Approximate values from a learned model for real and hypothetical materials (not calculations):

rhombohedral Lu1 Na1 Te2 in R-3m, rhombohedral, (10-14) surface by ML-DFT-r2SCAN -> ionization potential 5.03 eV